Estimated by a model fitted to DFT

According to ML-hybrid DFT (HSE06), the Sn_Hf–Re_Hf center in baddeleyite-type HfO₂ has a binding energy (Fermi level at the host's own trapped hole's level, energy released on pairing) of 0.11 eV.
According to surrogate hybrid DFT (HSE06), the Mnᵢ–Al_B center in h-BN (space group P6₃/mmc, no. 194) has a binding energy ((Al_B–Mnᵢ)•• from Al_B× + Mnᵢ••, energy released on pairing) of 0.54 eV.
According to ML-hybrid DFT (HSE06), the Nᵢ–Coᵢ center in Si has a binding energy (neutral pair from neutral constituents, energy released on pairing) of 1.79 eV.
According to surrogate hybrid DFT (HSE06), the Nᵢ–S_O center in bixbyite In₂O₃ has a binding energy ((S_O–Nᵢ)• from S_O× + Nᵢ•, energy released on pairing) of 0.42 eV.
According to ML-hybrid DFT (HSE06), the Fᵢ–As_Zn center in ZnO has a binding energy (neutral pair from neutral constituents, energy released on pairing) of 2.81 eV.
At the ML-hybrid DFT (HSE06) level, the W_Zr–Be_Hf center in monoclinic ordered Hf₀.₅Zr₀.₅O₂ (space group Pc, no. 7) (an ordered alloy) shows a binding energy ((Be_Hf–W_Zr)′′′′′′ from Be_Hf′′ + W_Zr′′′′, energy released on pairing) of -0.65 eV.
At the ML-estimated hybrid DFT (HSE06) level, the Zn_Mg–Li_Mg center in MgO shows a binding energy (neutral pair from neutral constituents, energy released on pairing) of 1.14 eV.
At the ML-hybrid DFT (HSE06) level, the Cuᵢ–Zn_Ge center in zinc-blende Si₀.₅Ge₀.₅ (space group F4̄3m, no. 216) (an ordered alloy) shows a binding energy (neutral pair from neutral constituents, energy released on pairing) of 2.02 eV.
At the estimated hybrid DFT (HSE06) level, the Te_C–As_Si center in 4H-SiC shows a binding energy (neutral pair from neutral constituents, energy released on pairing) of 0.55 eV.
According to ML-predicted hybrid DFT (HSE06), the Te_O–In_Zr center in monoclinic ZrO₂ has a binding energy ((In_Zr–Te_O)••••• from In_Zr′ + Te_O••••••, energy released on pairing) of 1.88 eV.
At the ML-estimated hybrid DFT (HSE06) level, the W_Ga–Sc_Ga center in GaAs shows a binding energy ((Sc_Ga–W_Ga)× from Sc_Ga× + W_Ga×, energy released on pairing) of 0.1 eV.
According to ML-estimated hybrid DFT (HSE06), Zr on Ti's site next to a vacancy of Ti in anatase TiO2 (space group I41/amd) has a binding energy (E_F at the CBM, energy released on pairing) of 0.07 eV.